ML-r2SCAN meta-GGA gives Zn8SiGe4C3N16 (C222_1) a largest harvesting figure of 0.80 GPa.